Surrogate-model predictions

| Crystal | Functional | Remark | W_sep [J m-2] |
|---|---|---|---|
| hexagonal molybdenum ditelluride (0001) deposited on strontium metaantimonate (11-20) | estimated r2SCAN+rVV10 | - | 0.37 |
| thulium oxyiodide (001) deposited on bismuth tetratitanate (100) | estimated r2SCAN+rVV10 | - | 0.1 |
| trititanium aluminide (10-10) deposited on Cu2HgSiTe4(110) | estimated r2SCAN+rVV10 | this method failed a lab check: work of separation | 2.92 |
| LaMg2(111) deposited on LaPd3(110) | estimated r2SCAN+rVV10 | - | 3.04 |
| BaNb4O6(001) deposited on lanthanum hexaboride (111) | estimated r2SCAN+rVV10 | - | 0.99 |
| silver subfluoride (10-10) deposited on lanthanum yttrium oxide (100) | estimated r2SCAN+rVV10 | this method failed a lab check: work of separation | 1.72 |
| aluminum(110) deposited on nickel(111) | estimated r2SCAN+rVV10 | - | 3.57 |
| actinium(110) deposited on trititanium aluminide (20-21) | estimated r2SCAN+rVV10 | - | 2.08 |